- P21/c As2S3(010) on Pnma SrCO3(001): ML-r2SCAN+rVV10 with HSE06 band edges valence offset (film less substrate) 0.05 eV
- InGaSi2Te (space group R3m, No. 160), (0001) surface plane: ML-r2SCAN+rVV10 surface energy 0.29 J/m²
- Ba2MgGe2O7 (space group P-421m, No. 113), Al_Ge: ML-DFT-HSE06 (remark: further charges may be stable) transition level above valence band (0/-1) 1.40 eV
- AgP(SeO4)2 (space group P-1): ML-DFT-r2SCAN hole mass 5.5 m_e